At the ML-r2SCAN meta-GGA level, the (100) surface of Sm2HfZr3Al2Rh4 (I4/mcm) shows a work function of 3.56 eV.

According to ML-r2SCAN meta-GGA, SnTi2O6(20-1) (C2/m, no. 12) has a surface energy of 1.00 J/m².

At the ML-r2SCAN meta-GGA level, U2Co3Si5(211) (Ibam, no. 72) shows a work function of 3.95 eV.

According to ML-r2SCAN+rVV10, a P6_3/mmc Hf3Al3C5(0001)/Fm-3m ErAs(100) stack (remark: this method failed a lab check) has a work of separation of 1.70 J/m².